# Learned estimates of DFT results for materials that may not exist (not first-principles results)

Task: estimate the ML-r2SCAN result for La2PtGa7 (space group P-4m2).
Answer: Debye temperature θD 251 K

Q: What does ML-r²SCAN+rVV10 shifted to the HSE06 gap give for Cs3TaTeSeS2 (space group R3)?
A: The c-axis refractive index at 589 nm is 2.16.

Task: estimate the ML-r2SCAN result for LaAlSn2 (space group P4/nmm).
Answer: reflectivity (633 nm) 56.9 %

Task: estimate the ML-r²SCAN+rVV10 result for ScTeS (space group P3m1).
Answer: elastic tensor component C44 8.9 GPa

Task: estimate the ML-r2SCAN result for Ir3Si (space group P4/mmm).
Answer: elastic tensor component C12 209 GPa

Task: estimate the ML-r2SCAN result for V4OsPt4 (space group P4mm).
Answer: small-sphere absorption in water over the 700–1350 nm range 2.97 μm²/μm³

Task: estimate the ML-r2SCAN result for ZrGdAl2 (space group P4/mmm).
Answer: interband imaginary permittivity ε″ at 3 eV 15.1

Q: What does ML-r²SCAN+rVV10 give for RbCaTaS4 (space group Pnma)?
A: The estimated volume deformation potential of the minimum direct band gap is 1.31 eV.

Task: estimate the ML-r²SCAN+rVV10 result for RbZn4As2P (space group P4/mmm).
Answer: energy of cohesion 2.53 eV/atom

Q: What does ML-r2SCAN give for Y5Pd4Pt (space group Fmmm)?
A: The perceptual lightness L* is 75.6.

Q: What does ML-r²SCAN+U give for In2NiSbO8 (space group Cmmm)?
A: The energy separation to the next valence band of the same spin is 0.233 eV.

Task: estimate the ML-r2SCAN result for LaNiSi3 (space group I4mm).
Answer: phonon free energy Fph(1000 K) -318 meV/atom